To the reader: each result here is what a machine-learned model estimates the named functional would give, not a calculation or measurement. Some random noise has been added.

For the interface segregation energy for a single gold interstitial at the interface of TiB (relaxed from COD 9008946) on Si(110) (remark: an idealized interface), the estimated r2SCAN value is -2.4 eV.
Q: What is the estimated HSE06 pair binding energy for neutral pair from neutral constituents (energy released on pairing) for the Zn_Ge-Mn_Ge complex in Ge? A: 0.03 eV.
With the estimated HSE06 functional, the pair binding energy (energy cost of separating the pair) for neutral pair from neutral constituents for a defect pair of beryllium replacing germanium and a missing germanium atom (BeGe–VGe) in zinc-blende SiGe (F-43m, an ordered alloy) works out to 0.3 eV.
What does estimated r2SCAN give for the work of separation (relaxed, with the impurity staying on whichever surface gives the lower energy) of a layer of RuAl(110) on a substrate of W2C(101) with oxygen at a coverage of 0.29 ML sandwiched between them (remark: not checked against measurements)? about 1.85 J/m2.
System: C at the As position next to Cu at the In position in CuAu-type InGaAs2 (atomically ordered alloy); functional: estimated HSE06; binding energy of the complex for neutral defects (positive means attraction): -0.2 eV.
Modelling Ag(111) bonded to baddeleyite-structured HfO2(001) with nitrogen impurities at 3.8e14 cm⁻² in between (remark: not checked against measurements) with estimated r2SCAN, one finds that the relaxed separation energy per unit area is about 0.44 J/m2.
For diamond cubic Si (Fd-3m) containing the H_i defect attached to a complex of one vacancy and one B on adjoining lattice sites, estimated HSE06 gives the incremental binding energy (separate cluster and interstitial minus the combined complex, all neutral) as about 3.18 eV.
